Surrogate-model predictions for materials that may not exist.

[ML-HSE06] amorphous SiO₂-Sc₂O₃ (molar ratio 71.8:28.2) (remark: a learned potential made the glass): predicted band gap including tail states = 5.58 eV